Surrogate-model predictions

PbTe(111) [Fm-3m]/ZnS(111)A [F-43m] was studied in estimated r²SCAN+rVV10, where its separation work equals 0.45 J/m^2.

Within estimated r²SCAN+rVV10, TbMg(100) [Pm-3m]/YGe₃(010) [Cmcm] is found to have a separation work of 2.95 J/m^2.

Within estimated r²SCAN+rVV10, Pd₃Te₂(010) [Cmcm]/NiSb₂(110) [Pnnm] is found to have a separation work of 2.11 J/m^2.

Fm-3m Pt(100) on Fm-3m Na2S(111) was studied in estimated r²SCAN+rVV10 (remark: this method failed a lab check: work of separation), where its separation work equals 0.89 J/m^2.

Within estimated r²SCAN+rVV10, CoSn₂(100) [I4/mcm]/MnIr(112) [P4/mmm] is found to have a separation work of 2.81 J/m^2.

Within estimated r²SCAN+rVV10, I4/mcm Pt3Ge(101) on P-6m2 LiPd(10-10) is found to have a separation work of 3.08 J/m^2.

P41212 Ti5Si4(001) on Pm-3n Mo3Ge(100) was studied in estimated r²SCAN+rVV10, where its separation work equals 4.76 J/m^2.

TiAl(110) [P4/mmm]/Ag₃Sn(100) [Pmmn] was studied in estimated r²SCAN+rVV10, where its separation work equals 2.35 J/m^2.

ThRh₃(110) [Pm-3m]/CsS(011) [Immm] was studied in estimated r²SCAN+rVV10 (remark: this method failed a lab check: work of separation), where its separation work equals 1.41 J/m^2.

Within estimated r²SCAN+rVV10, La(001) on ZnTiO₃(0001) (ilmenite structure) (remark: this method failed a lab check: a work of adhesion's change between two substrates) is found to have an ideal work of separation (W_sep) of 2.24 J/m^2.

Within estimated r²SCAN+rVV10, Rh(001) on ZrC(110) (rock salt structure) (remark: this method has passed no lab check, and failed one on pairs that react) is found to have an ideal work of separation (W_sep) of 5.16 J/m^2.

Within estimated r²SCAN+rVV10, Ag(111) on SiO₂(110) (rutile structure) (remark: this method failed a lab check: a work of adhesion's change between two substrates) is found to have an ideal work of separation (W_sep) of 0.74 J/m^2.

Hf₂Si(001) [I4/mcm]/ThRh₃(100) [Pm-3m] was studied in estimated r²SCAN+rVV10, where its separation work equals 6.54 J/m^2.

Within estimated r²SCAN+rVV10, TaN(10-10) [P-6m2]/HoTl(110) [Pm-3m] is found to have a separation work of 2.3 J/m^2.

TiW(100) [Fd-3m] [bcc (100)]/PbTiO₃(100) [P4mm] was studied in estimated r²SCAN+rVV10 (remark: this method failed a lab check: work of separation), where its separation work equals 2.82 J/m^2.

PtTe(0001) [R-3m]/PtAl(100) [P2₁3] was studied in estimated r²SCAN+rVV10, where its separation work equals 1.25 J/m^2.

Within estimated r²SCAN+rVV10, Y₃Ge₅(011) [Fdd2]/ZnSnP₂(100) [I-42d] (remark: this method failed a lab check: work of separation) is found to have a separation work of 1.16 J/m^2.

Ti₅Si₃(10-10) [P6₃/mcm]/Hf₃Si₂(110) [P4/mbm] was studied in estimated r²SCAN+rVV10, where its separation work equals 4.14 J/m^2.

Within estimated r²SCAN+rVV10, Bi₂TeO₆(010) [Cmce]/AgTcO₄(001) [I4₁/a] is found to have a separation work of 0.84 J/m^2.

Within estimated r²SCAN+rVV10, Ama2 Sr2GeSe4(100) on F-43m BN(110) is found to have a separation work of 0.4 J/m^2.

Within estimated r²SCAN+rVV10, YSi₂(10-10) [P6/mmm]/Sn(101) [I4₁/amd] is found to have a separation work of 1.14 J/m^2.

RuB₂(001) [Pmmn]/ScNi₂(110) [Fd-3m] was studied in estimated r²SCAN+rVV10, where its separation work equals 4.74 J/m^2.

Within estimated r²SCAN+rVV10, Cs₂GeF₆(110) [Fm-3m]/HfSiO₄(101) [I4₁/amd] is found to have a separation work of 0.53 J/m^2.

Within estimated r²SCAN+rVV10, ThRh₃(100) [Pm-3m]/Ge(100) [Fd-3m] (remark: this method failed a lab check: work of separation) is found to have a separation work of 4.67 J/m^2.